Surrogate-model predictions

[ML-estimated r²SCAN+rVV10] cubic CoAl(110) deposited on hexagonal Sr(0001): interface separation energy = 2.1 J/m²
[ML-estimated r²SCAN+rVV10] Pm-3n Nb3Ge(111) on Fm-3m Pd(111): interface separation energy = 4.5 J/m²
[ML-estimated r²SCAN+rVV10] tetragonal Ba4Sb2O(001) deposited on λ-LaBO3(101): interface separation energy = 1.2 J/m²
[ML-estimated r²SCAN+rVV10] cubic CsF(100) deposited on cubic AgSbF6(100): interface separation energy = 0.6 J/m²
[ML-estimated r²SCAN+rVV10] tetragonal Nb5Si3(100) deposited on B2 YAg(110): interface separation energy = 2.8 J/m²
[ML-estimated r²SCAN+rVV10] N-terminated MoN(11−20) with a Fe(110) overlayer (remark: this method has passed no lab check, and failed one on pairs that react): work of interfacial separation per unit area = 2.6 J/m²
[ML-estimated r²SCAN+rVV10] orthorhombic KO(110) deposited on cubic Ba2MgWO6(110): interface separation energy = 0.8 J/m²
[ML-estimated r²SCAN+rVV10] cubic Nb3Pt(100) deposited on cubic BaTe(100) (remark: this method failed a lab check: work of separation): interface separation energy = 1.7 J/m²
[ML-estimated r²SCAN+rVV10] TiSi2(010) (Cmcm) deposited on orthorhombic MgGeN2(010) (remark: this method failed a lab check: work of separation): interface separation energy = 2.1 J/m²
[ML-estimated r²SCAN+rVV10] P-31m Ta2N(10-10) on Pnma Sr2Si(100) (remark: this method failed a lab check: work of separation): interface separation energy = 1.8 J/m²
[ML-estimated r²SCAN+rVV10] rhombohedral Ni3C(11-23) deposited on hexagonal Ru(0001): interface separation energy = 4.7 J/m²
[ML-estimated r²SCAN+rVV10] Pm-3m Ti3InN(100) on Pnnm FeSe2(101) (remark: this method failed a lab check: work of separation): interface separation energy = 2.7 J/m²
[ML-estimated r²SCAN+rVV10] orthorhombic LaGaO3(100) deposited on cubic KCl(110): interface separation energy = 0.5 J/m²
[ML-estimated r²SCAN+rVV10] Fm-3m Rh(111) on P-31m SrSb2O6(10-11) (remark: this method failed a lab check: work of separation): interface separation energy = 1.6 J/m²
[ML-estimated r²SCAN+rVV10] P63/mmc Ti2GaC(10-10) on F-43m BP(100) (remark: this method failed a lab check: work of separation): interface separation energy = 2.8 J/m²
[ML-estimated r²SCAN+rVV10] P6/mmm ZrB2(11-20) on P4/mmm FePt(100): interface separation energy = 4.7 J/m²
[ML-estimated r²SCAN+rVV10] fcc Pt(111) deposited on orthorhombic perovskite SrRuO3(010): interface separation energy = 2.2 J/m²
[ML-estimated r²SCAN+rVV10] I4/mcm Cr5B3(112) on R-3m RbTbSe2(0001) (remark: this method failed a lab check: work of separation): interface separation energy = 0.7 J/m²
[ML-estimated r²SCAN+rVV10] CrB-type NiB(010) deposited on tetragonal HgCdTe2(001) [zincblende (100)] (remark: this method failed a lab check: work of separation): interface separation energy = 0.8 J/m²
[ML-estimated r²SCAN+rVV10] cubic Pd3Sn(111) deposited on rhombohedral MgB9N(0001) (remark: this method failed a lab check: work of separation): interface separation energy = 3.5 J/m²
[ML-estimated r²SCAN+rVV10] MAX-phase Ti2GaN(10-10) deposited on fcc Cu(110): interface separation energy = 2 J/m²
[ML-estimated r²SCAN+rVV10] B2 YAg(110) deposited on cubic CdS(110) (remark: this method failed a lab check: work of separation): interface separation energy = 1.9 J/m²
[ML-estimated r²SCAN+rVV10] Mn5Si3-type Y5Si3(0001) deposited on hexagonal Ti(0001): interface separation energy = 3 J/m²
[ML-estimated r²SCAN+rVV10] hexagonal VB2(10-12) deposited on trigonal Ag2F(10-10): interface separation energy = 3.3 J/m²